Properties predicted by machine learning (not calculations):

When InP/In0.4375Al0.5625As0.625P0.375 on GaAs0.75Sb0.25(001) is calculated with ML-HSE06 with spin–orbit coupling (remark: this method failed a lab check), the electron barrier from the first layer into the second is 0.50 eV.

When amorphous Al70Te30 oxynitride with 26% N is calculated with an ML model of a learned potential, the density is 3.86 g/cm³.

When BL CoTe is calculated with ML-r2SCAN+rVV10 (remark: this method failed a lab check), the work of separation is 0.368 J/m².

When monoclinic C7H19IN2 (011) in P2_1 is calculated with ML-r2SCAN+rVV10, the ionization energy is 5.49 eV.

We ran ML-r2SCAN+rVV10 on BL AgBiP2Se6 (remark: this method failed a lab check) and found that its work of separation is 0.262 J/m².

When P213 CoSi(110) on I41/amd TiO2(101) is calculated with ML-r2SCAN+rVV10 with HSE06 band edges (remark: this method failed a lab check), the electron barrier is 0.15 eV.

When the zircon-type ZrSiO4 (100)/hexagonal Si3N4 (0001) heterojunction is calculated with ML-r2SCAN+rVV10 with HSE06 band edges, the valence offset (film less substrate) is -3.17 eV.

When orthorhombic ScSbS3 (001) in Pnma (from the bulk band edges) is calculated with ML-HSE06, the ionization energy is 6.32 eV.

We ran ML-r2SCAN+rVV10 with HSE06 band edges on P4/mmm TiAl(001) on P-43m Cu3NbS4(110) (remark: this method failed a lab check) and found that its electron barrier is 0.74 eV.

When tetragonal CuKCs4O2S in P4/mmm is calculated with ML-r2SCAN+rVV10, the mean electron mass is 0.68 m_e.

We ran ML-r2SCAN+rVV10 on a hexagonal ZrB2 (0001)/cubic HfPdSn (110) stack (remark: this method failed a lab check) and found that its work of separation is 4.14 J/m².

When tetragonal FrRb2Ga9Bi4Te8Pb2 in I-4m2 is calculated with ML-G0W0 with spin-orbit coupling, the predicted band gap is 0.55 eV.

When the Al0.6875Ga0.3125As0.5625Sb0.4375/In0.375Al0.25Ga0.375P heterojunction, strained to GaAs (001) is calculated with ML-HSE06 with spin–orbit coupling (remark: this method failed a lab check), the hole barrier from the first layer into the second is 0.91 eV.

We ran ML-r2SCAN+rVV10 with HSE06 band edges on the cubic CdF2 (111)/M-LiTa3O8 (110) heterojunction and found that its valence offset (film less substrate) is -1.30 eV.

We ran ML-r2SCAN on rhombohedral PtNi3Y2Ca in R3m and found that its predicted band gap is 0.00 eV.

When a neutral Si vacancy defect (VSi) in monoclinic Zr4GeSi3 in P2_1/m (under silicon-rich conditions) is calculated with ML-r2SCAN, the defect formation energy is 2.80 eV.

When the orthorhombic GeS (100)/rhombohedral Bi2Te2Se (0001) heterojunction is calculated with ML-r2SCAN+rVV10 with HSE06 band edges, the valence offset (film less substrate) is 0.27 eV.

We ran ML-r2SCAN+rVV10 on triclinic C16H17NO3S (001) in P-1 and found that its ionization energy is 5.25 eV.

We ran ML-r2SCAN on monoclinic Cr2Mn6V7 (110) in P2/m and found that its surface energy is 2.29 J/m2.

We ran an ML model of the study of adsorption in HSE06+D4 (starting from r2SCAN's structures) on monoclinic Sn3Pt2Sr (11-3) in C2/m and found that its adsorption energy of Cl by HSE06+D4 is -1.62 eV.

We ran ML-r2SCAN+U on monoclinic Ge2CuMnO6 in C2/m and found that its predicted band gap is 1.29 eV.

We ran ML-r2SCAN+rVV10 on the interface between Be (0001) and SrO-terminated SrTiO3 (001) (remark: this method failed a lab check) and found that its work of separation is 0.79 J/m².

When triclinic Sb3AsBr3O8F in P-1 is calculated with ML-HSE06, the electronic permittivity is 3.48.

We ran ML-HSE06 on MnIn2Ti2S6 in C2/m and found that its mean electron mass is 0.91 m_e.

We ran ML-r2SCAN+rVV10 on amorphous Co60Zr28Ta12 oxide (remark: a learned potential made the glass) and found that its Young's modulus is 113 GPa.

We ran ML-r2SCAN+rVV10 on a tetragonal CuGaTe2 (110)/c-BN (111)B stack (remark: this method failed a lab check) and found that its work of separation is 0.87 J/m².

We ran ML-r2SCAN on orthorhombic GaIn2Sr6 (211) in Fmmm and found that its work function is 2.72 eV.

We ran ML-r2SCAN+rVV10 on amorphous Sn70Ga26Si4 oxide (remark: a learned potential made the glass) and found that its formation energy is -1.84 eV/atom.

We ran ML-r2SCAN+rVV10 with HSE06 band edges on the antifluorite K2Te (111)/rhombohedral Ba3As2O8 (0001) heterojunction and found that its valence offset (film less substrate) is 2.76 eV.

We ran ML-r2SCAN on rhombohedral ScRbTe2 in R-3m and found that its shear modulus is 20.1 GPa.

We ran ML-r2SCAN on TaRu deposited on Ge (001) and found that its interface energy is 0.51 J/m².

When SnP3 on Si(111) is calculated with ML-r2SCAN, the interface energy is 0.43 J/m².